| formula | symmetry | theory | remark | result |
|---|---|---|---|---|
| calcium magnesium oxide (Ca3MgO4) | No. 123 | ML-r2SCAN | - | electronic permittivity by r2SCAN 3.51 |
| yttrium zirconium oxide (YZr5O12) | No. 1 | ML-r2SCAN | without LO-TO splitting | top optical phonon 730 cm⁻¹ |
| Ru(0001) on HfGeO4(112) (scheelite structure) | - | ML-r2SCAN+rVV10 | this method failed a lab check | work of separation 2.12 J/m² |
| film of hexagonal AlN(10-10) on cubic Ge(111) | - | ML-r2SCAN+rVV10 with HSE06 band edges | - | valence offset (film less substrate) -2.97 eV |
| Bi(HSeO3)(SeO3) | No. 9 | ML-r2SCAN | - | electronic permittivity by r2SCAN 3.79 |
| intermetallic Co2TiGa | No. 123 | ML-r2SCAN | - | bulk modulus 171 GPa |
| a-In57Sb39Te4 | - | ML-r2SCAN+rVV10 | a learned potential made the glass | formation energy -0.04 eV/atom |
| film of wurtz-stannite Cu2CdSiSe4(010) on BaPdO3(110) [Pm-3m] | - | ML-r2SCAN+rVV10 with HSE06 band edges | - | valence offset (film less substrate) 0.85 eV |